Machine-learning estimates, not calculations

Ta(110) bonded to ε-TaN-type TaN(11$\bar{2}$0)
functional: ML-estimated r²SCAN+rVV10
remark: this method has passed no lab check, and failed one on pairs that react
work of separation: 4.2 J/m²